# Machine-learning estimates for possibly hypothetical materials (not simulated directly)

When Zn3Cd3SnS2Cl12 (Fmmm) is calculated with ML-r²SCAN+rVV10, the electron band mass is 0.55 mₑ.
When Hf17.3Nb12.9Y1.3O68.6 glass is calculated with ML-r²SCAN+rVV10 (remark: a learned potential made the glass), the tensile modulus is 113 GPa.
We ran ML-r²SCAN with hybrid band edges on the a-Ta0.8Si0.2O1.6–SiGe3 interface (remark: a learned potential made the glass; this method failed a lab check) and found that its conduction band discontinuity (Ta0.8Si0.2O1.6 minus SiGe3) is 1.43 eV.
We ran ML-HSE06 with spin–orbit coupling on the In0.25Ga0.75As0.125Sb0.875/In0.3125Al0.6875As interface, strained to InP (001) (remark: this method failed a lab check) and found that its valence band offset Ev(In0.25Ga0.75As0.125Sb0.875) − Ev(In0.3125Al0.6875As) is 1.17 eV.
When K2Li2NpSe4 (C2/m) is calculated with ML-r²SCAN+rVV10, the effective mass of holes is 2.51 mₑ.
When CeAuSn (P63mc) is calculated with ML-r²SCAN, the modulus of elasticity in shear is 39.8 GPa.
When Pr(HF)(BF4)2F (P21/m) is calculated with ML-r²SCAN, the static dielectric constant ε0 is 5.45.
We ran ML-r²SCAN on NaSn3Gd(PO4)3F (P-3) (remark: without LO-TO splitting) and found that its highest optical phonon frequency at Γ is 1160 cm⁻¹.
When the (001) facet of V2P4Rh2O13F6 (P-1) (from the bulk band edges) is calculated with ML-r²SCAN+rVV10, the ionization potential (IP) is 7.17 eV.
When the (110) facet of ZrPN3 (C2/c) (from the bulk band edges) is calculated with ML-HSE06, the ionization potential (IP) is 6.63 eV.
We ran ML-r²SCAN on Sc8Te4SO7 (I-4m2) and found that its electronic part of the relative permittivity (εel) is 7.93.
When the Mg–Rh antisite pair in CaMgRh (Pnma) (charge: 0) is calculated with ML-r²SCAN, the formation energy of a pair of neighbouring anti-site defects is 1.30 eV.